Estimates for ideal, clean interfaces

{"formula": "cubic SrHg(110) on trigonal Ta2C(01-11)", "xc": "surrogate r²SCAN+rVV10", "interfacial work of separation [J m⁻²]": 2.12}